Estimated by a model fitted to DFT

## α-Al2O3, complex of interstitial N and one Ge atom in place of a host Al atom at nearest-neighbour separation
ML-estimated HSE06 results
binding energy for E_F pinned at the conduction band's bottom: -0.4 eV